- a-SiO₂/a-HfO₂ (oxide layer: 75% Sn + 25% B): ML-r2SCAN (remark: a learned potential made the glass; this method failed a lab check; the HfO2 is largely crystalline) Vth change -0.041 V
- zirconium iridium telluride (Zr₄Ir₂Te) (R-3m), neutral zirconium vacancy, at the Zr-rich extreme: ML-r²SCAN+rVV10 formation enthalpy 1.78 eV
- LaLuP2Pb2O10 (P2): ML-r2SCAN low-frequency dielectric constant 21.5
- NbFeSb (110) (F-43m)/Ba₂ZrO₄ (001) (I4/mmm) interface: ML-r²SCAN+rVV10 (remark: this method failed a lab check) work of separation W_sep 1.16 J/m^2
- CuPd (110) coating on Sr-terminated SrVO₃ (001): ML-r²SCAN+rVV10 (remark: this method failed a lab check) work of separation W_sep 1.28 J/m^2
- NaNbO3/PbTiO3 on NdScO3(001): an ML model of a dielectric-dependent hybrid+SOC (remark: this method failed a lab check) VBO (NaNbO₃ − PbTiO₃) -0.95 eV
- Pb₃ZrGe₂O₉ (Pmm2): ML-HSE06 electronic contribution to the dielectric constant 4.85
- La6Hf2InGa10Rh (P4/mmm): ML-r2SCAN modulus of rigidity (G) 36.1 GPa
- amorphous Zr91Al9 oxynitride with 20% N: ML-r²SCAN with HSE06's shift (remark: a learned potential made the glass; this method failed a lab check) estimated Tauc optical gap 3.67 eV
- non-crystalline Si₃₉Te₃₈Ge₂₃: ML-r²SCAN with HSE06's shift (remark: a learned potential made the glass; this method failed a lab check) estimated Tauc optical gap 0.73 eV
- Cu (111) (Fm-3m)/HfS₂ (0001) (P-3m1) interface: ML-r²SCAN+rVV10 (remark: this method failed a lab check) work of separation W_sep 0.90 J/m^2
- lanthanum aluminum germanide (LaAl₃Ge₃) (R-3): ML-r2SCAN formation energy from the elements -0.39 eV/atom
- Sn₃GeS₄ (Pm): ML-r²SCAN+rVV10 estimated electronic band gap 1.04 eV
- a-SiO₂/a-HfO₂ (oxide layer: 50% Ce + 50% Mo): ML-r2SCAN (remark: a learned potential made the glass; this method failed a lab check; the HfO2 is largely crystalline) Vth change -0.477 V
- non-crystalline S₄₁Ge₃₄Se₁₉Ga₆: an ML model of a learned potential ρ_mass 3.59 g/cm^3
- non-crystalline In₂O₃-SnO₂-Ga₂O₃ (40.2 mol% In₂O₃ and 17.3 mol% Ga₂O₃, balance SnO₂): ML-r2SCAN (remark: a learned potential made the glass) static dielectric constant 15.0